Approximate values from a learned model for known or invented materials.

- Zn2In3Co9Bi in P4mm, (113) surface: ML-r2SCAN+rVV10 work function 4.42 eV
- bilayer AgAlP2Br6: ML-r2SCAN+rVV10 (remark: this method failed a lab check) work of separation 0.190 J/m²
- Sn3Sb2Te3 in R3m, neutral Sb vacancy, Sb-rich: ML-r2SCAN+rVV10 defect formation energy 0.78 eV
- trigonal ordered CdSe0.5S0.5 in P-3m1, migration of the Se interstitial, ion charge: 1, path: the easiest: ML-HSE06 on a learned potential's paths migration barrier 0.44 eV
- orthorhombic Ta3Mo13 in Amm2: ML-r²SCAN plasma frequency 6.99 eV
- rhombohedral CaNbO3 in R-3c: ML-r²SCAN estimated band gap 0.00 eV
- monoclinic SrCaBi2S4Cl2 in C2/c: ML-r2SCAN+rVV10 (remark: without LO-TO splitting) top optical phonon 308 cm⁻¹
- In0.5Al0.25Ga0.25As–InAsP (P content 18.75%) heterointerface, (001) orientation, at the in-plane lattice constant of GaSb: ML-HSE06 + spin-orbit coupling (remark: this method failed a lab check) electron barrier from the first layer into the second -0.25 eV
- trigonal Ni2HfZrS6(0001) slab in P3m1: ML-r2SCAN+rVV10 work function 6.16 eV
- rhombohedral K10Mo6C15 in R-3c: ML-HSE estimated band gap 0.71 eV
- solid solution of strontium in cobalt at a temperature of 400 K: ML-r²SCAN free energy of segregation to grain boundaries -2.00 eV
- β-(In0.125Ga0.875)2O3–β-(In0.25Ga0.75)2O3 heterointerface, (010) orientation, at the in-plane lattice constant of β-Al1.5In0.25Ga0.25O3: an ML model of a dielectric-dependent hybrid + spin-orbit coupling (remark: this method failed a lab check) electron barrier from the first layer into the second -0.28 eV
- CoRu deposited on a-ZrO2: ML-r²SCAN (remark: a learned potential made the glass; this method failed a lab check) effective work function 4.48 eV
- RbO3 in P21/c: ML-r²SCAN energy of formation -0.69 eV per atom
- NaEuVS4 in P21/m: ML-HSE estimated band gap 0.92 eV
- ZnMgSi2O6 in R3, neutral O vacancy, O-rich: ML-r2SCAN+U defect formation energy 6.04 eV
- monoclinic CsAsSe3 in C2/m: ML-r2SCAN+rVV10, quasi-harmonic to first order mean linear thermal expansion at 300 K by r2SCAN 31.3 10⁻⁶/K
- 82.4SiO2·17.6Sc2O3 glass: ML-HSE (remark: a learned potential made the glass) estimated gap with tail states 5.64 eV
- rhombohedral BiZr3O in R3: ML-r2SCAN+rVV10 estimated band gap 0.00 eV
- I4/mmm In(101) on P42/mnm SnO2(100): ML-r2SCAN+rVV10 (remark: this method failed a lab check) work of separation 0.97 J/m²
- tetragonal LaMnIrSi2 in I-4m2: ML-r²SCAN shear modulus 81 GPa
- hexagonal AuPb(10-10) slab in P6_3/mmc: ML-r²SCAN work function 3.92 eV
- orthorhombic Ag3Sn (100)/cubic KCl (100) interface: ML-r2SCAN+rVV10 (remark: this method failed a lab check) work of separation 0.30 J/m²
- monoclinic Ca2GaTaO6 in C2/m, Hg-on-Ga substitution, defect formation energy minimized over growth conditions: ML-r2SCAN with HSE06 band edges (remark: further charges may be stable) formation energy with Fermi level in mid gap 1.72 eV